Estimates only: a machine-learned model predicted what each named method would give, and no value below is a calculation or measurement. Some random noise has been added.

Q: What is the ML-HSE06 binding energy for B occupying one Si site directly beside interstitial Zr in SiGe, ordered as zinc blende (the real alloy is random) (remark: all defects neutral)? A: 1.3 eV.
At the ML-HSE06 level, the defect binding energy (pair and separate parts all uncharged, positive means bound) for the first-neighbour pair formed by a single Hf interstitial and a single Pt interstitial in SiGe (F-43m) is 1.4 eV.
The ML-r2SCAN data give the segregation energy (energy change on moving the dopant from inside the semiconductor to its most stable interface site) for interstitial Al sitting between the Pd2Ge film and the Si(111) surface (remark: an idealized interface) as -3.4 eV.
If ML-HSE06 is used for a single Au interstitial and the Te-on-Se substitution side by side in ZnSe, the resulting pair binding energy (energy of the isolated neutral defects minus that of the neutral pair) is 0.61 eV.
According to ML-HSE06, the binding energy (energy released when two neutral defects form a neutral pair) for a defect pair in AlAs (F-43m) with the Cl_As substitutional defect next to the Nb interstitial equals about 0.49 eV.
Estimated relaxed separation work (lower of the values for leaving the impurity on the film or on the substrate) for an interface holding 5.2 atoms/nm² of C between Os(0001) and B-ended NbB2(0001) (aluminium diboride structure) (remark: not checked against measurements) (ML-r2SCAN): 2.33 J/m².
The short answer is that the ML-HSE06 pairing energy (isolated neutral defects minus neutral pair, positive if bound) for the 1NN complex of an extra Ru atom between lattice sites with Fe on the Si sublattice in SiGe, ordered as zinc blende (the real alloy is random) is 1.5 eV.
Within the ML-HSE06 approximation, the binding energy (cost of moving the two defects far apart, all species neutral) for an extra W atom on the monolayer next to an adsorbed Au atom in monolayer WS2 takes the value 1.9 eV.
Our ML-r2SCAN estimate of the interface segregation energy for the NiGe/Ge(001) interface with the S_i defect (remark: an idealized interface) is -1.1 eV.
The neutral-state binding energy obtained with ML-HSE06 for a pair of adjacent defects in SiGe, ordered as zinc blende (the real alloy is random) comprising one Ru atom in an interstitial position and Be occupying one Ge site is about 2.17 eV.
Applied to the NiAl(110)/Ni2Si(210) (Co2Si structure) stack with P at 2.4 atoms per nm² between the layers (remark: not checked against measurements), ML-r2SCAN gives the film-substrate work of separation (including relaxation, with the impurity remaining on the surface where it is more stable) as 2.2 J/m2.
The ML-r2SCAN data give the bulk-to-interface transfer energy (dopant energy at the best interface site minus that in the semiconductor) for Ge substituting for Si at the interface of Si(110) with an overlayer of PtSn (relaxed from COD 1539840) (remark: an idealized interface) as about -0.1 eV.
Next is Na at an interstitial site at the interface of Mg on Si(001) (remark: an idealized interface), where ML-r2SCAN puts the segregation energy (final minus initial energy as the dopant leaves the semiconductor interior for the best interface site) at -0.4 eV.
With ML-r2SCAN, the segregation energy (negative when the best interface site is more stable than a site inside the semiconductor) for an extra Al atom between lattice sites sitting between the ZrGe (FeB type) film and the Si(111) surface (remark: an idealized interface) is about -2.3 eV.
